# A fitted model's guesses for possibly hypothetical materials (not calculations)

Formula; Space group; Theory; Im ε_inter at ħω = 0.5 eV
Ru5CuGa6; Cmmm; ML-r2SCAN; 53
As12 Ca6 Pd3 Rh2 S6 Sc1; No. 99; ML-r2SCAN; 23.3
Cr2 Nb1 O6; No. 162; ML-r²SCAN+U; 10.9
Au1 Ga2 Nb6 Rh8 Zn1; No. 123; ML-r2SCAN; 74
Cu5 Fe2 Si1; No. 55; ML-r2SCAN; 92
Al1 Nb3 Rh4; No. 123; ML-r2SCAN; 55
Cr4 Se2 Si1 Te1; No. 99; ML-r²SCAN+rVV10; 18.3
Sc2Si; P-62m; ML-r2SCAN; 21.7
Mg1 Pd9 Ta2; No. 139; ML-r2SCAN; 20.8
Ag3 La4 Pt1; No. 123; ML-r2SCAN; 50
CaZr2Fe2Cu2Sn2Pt; Cm; ML-r2SCAN; 34.7
Ga1 Sr1 Zn3; No. 119; ML-r2SCAN; 44.7
As10 Be2 Co2 Mn6 Zn1; No. 160; ML-r2SCAN; 32.0
Ga2 Pd3 Sr3; No. 63; ML-r2SCAN; 76
Co1 Cu8; No. 38; ML-r2SCAN; 90
Ca3 Pd2 Si1 Sn4 Zn2; No. 156; ML-r2SCAN; 34.7